# Surrogate-model predictions

Tm3MgNb in Cmcm, (100) surface by ML-r2SCAN → electron work function 3.23 eV
LaRh3Ga2 in P6/mmm, hexagonal, (10-10) surface by ML-r2SCAN → electron work function 3.12 eV